Estimates, from a fitted model

For each compound: ML-estimated tensile modulus [GPa]; ML-estimated total thermal conductivity [W/(cm K)]
Au3Sn5: 59 0.269
Ta2V3.19Si0.81 [#194]: 262 0.123
Nb1.49Mn1.51: 227 0.410
NiBi2: 56 0.177
Nb0.33Fe0.22Sc0.09Al0.36: 211 0.088
ZrC0.672Ge0.288: 285 0.268
Ba0.92Ni4Sb4.96Sn7.04: 110 0.170
RuMn2: 235 0.176